Surrogate-model predictions

| Formula | Theory | Remark | Interfacial work of separation [J/m²] |
|---|---|---|---|
| bcc Cs(111) deposited on B2 YAg(111) | surrogate r²SCAN+rVV10 | - | 0.82 |
| Pnma PtSi(100) on P63/mmc Ti2AlC(0001) | surrogate r²SCAN+rVV10 | - | 4.44 |
| Fm-3m Au(111) on Fm-3m ScS(100) | surrogate r²SCAN+rVV10 | - | 1.82 |
| β-Mo2N(100) deposited on cubic ScAl3(100) | surrogate r²SCAN+rVV10 | - | 3.82 |
| Pm-3m Ti3AlC(100) on Pna21 BiInO3(010) | surrogate r²SCAN+rVV10 | this method failed a lab check: work of separation | 3.25 |
| tetragonal YSi2(001) deposited on tetragonal Hf3Te2(001) | surrogate r²SCAN+rVV10 | - | 0.46 |
| Ru(0001) on a pseudobrookite-structured Ta3N5(110) substrate | surrogate r²SCAN+rVV10 | this method failed its lab check | 2.31 |
| hexagonal WC(10-10) deposited on rock-salt ThSe(100) | surrogate r²SCAN+rVV10 | - | 3.42 |
| cubic HoTe(100) deposited on rhombohedral HgIn(10-14) | surrogate r²SCAN+rVV10 | - | 1.12 |
| orthorhombic Ru5Si3(110) deposited on hexagonal LaZn5(10-10) | surrogate r²SCAN+rVV10 | - | 3.61 |
| trigonal BaMg2As2(0001) deposited on cubic SiGe(110) | surrogate r²SCAN+rVV10 | - | 0.97 |
| Fm-3m PaN(111) on P63mc PbI2(0001) [4H polytype] | surrogate r²SCAN+rVV10 | this method failed a lab check: work of separation | 1.06 |